| crystal | symmetry | system | method | result |
|---|---|---|---|---|
| Mo₂Sn₈Sr₂₁O₄₃ | C2, no. 5 | - | ML-r2SCAN | mean linear thermal expansion at 300 K 10.0 ppm/K |
| Ca2TiSnO6 | P21/c | (101) surface | ML-r2SCAN | surface energy 1.37 J/m² |
| Ca₂FrCl₅ | C2/c, no. 15 | - | ML-r²SCAN+rVV10 | formation energy -2.67 eV per atom |
| Ga₂MgTeO₆ | C2/c, no. 15 | - | ML-HSE06 | estimated band gap 4.28 eV |